To the reader: each result here is what a machine-learned model estimates the named functional would give, not a calculation or measurement. Some random noise has been added.

When a defect pair in SiGe (F-43m) with Pd substituting for Si next to an interstitial Ta atom is treated with ML-estimated HSE06, the neutral complex binding energy is about 2.3 eV.
The ML-estimated HSE06 value of the total cluster binding energy for a single Ga2Se2V defect in Ge (remark: all defects neutral) is 5.8 eV.
For the binding energy (drop in energy from two distant neutral defects to one neutral pair) of the Ba_Si substitutional defect directly beside the Ba_Si substitutional defect in Si, ML-estimated HSE06 yields about 2.33 eV.
With ML-estimated HSE06, the binding energy (separated minus paired, all defects neutral) for substitutional P on the Si site immediately neighbouring substitutional vanadium in silicon is 1.3 eV.
The entry for one Pt atom in an interstitial position paired with one N atom in an interstitial position at nearest-neighbour distance in silicon records the ML-estimated HSE06 neutral-state binding energy as about 2.1 eV.
The entry for a vacancy whose nearest neighbours include two Al and two In in germanium (remark: all defects neutral) records the ML-estimated HSE06 total cluster binding energy as about 3.61 eV.
With exchange and correlation described by ML-estimated HSE06, the binding energy for the Sb-on-Si substitution with substitutional Cu as its nearest neighbour in silicon (remark: all defects neutral) is 1.2 eV.
ML-estimated HSE06 predicts the pair dissociation energy (energy needed to split the neutral pair into isolated neutral defects) for the nearest-neighbour pair of the P-on-Si substitution and substitutional Re on the Si site in SiGe (F-43m) to be 1.36 eV.
Based on ML-estimated HSE06, the neutral complex binding energy for SiGe (F-43m) containing substitutional Sr on the Si site and substitutional Zn on the Ge site as nearest neighbours is estimated at 1.13 eV.
Property: pair binding energy; system: SiGe, ordered as zinc blende (the real alloy is random) with P substituting for Si sitting right next to Li occupying one Si site (remark: all defects neutral); ML-estimated HSE06 value: about 1.6 eV.
ML-estimated HSE06 | a defect pair in germanium with a single Co interstitial next to substitutional Be | binding energy (drop in energy from two distant neutral defects to one neutral pair) | 1.6 eV
Modelling SiGe (F-43m) with an extra Co atom between lattice sites sitting right next to the Co_Si substitutional defect with ML-estimated HSE06, one finds that the defect-pair binding energy (all species neutral, positive for attraction) is about 1.52 eV.
This section concerns the nearest-neighbour configuration of one Zn atom in place of a host Ge atom and Se occupying one Si site in SiGe, whose association energy (energy released on pairing, with all species neutral) in ML-estimated HSE06 is 2.4 eV.
In the ML-estimated HSE06 description of Ge occupying one Si site and interstitial Ti on neighbouring sites in silicon, the pair stabilization energy (energy saved by combining two neutral defects into a neutral complex) is 0.4 eV.
We consider SiGe with Co occupying one Si site sitting right next to the Sc interstitial (remark: all defects neutral), for which the ML-estimated HSE06 binding energy is about 2.19 eV.
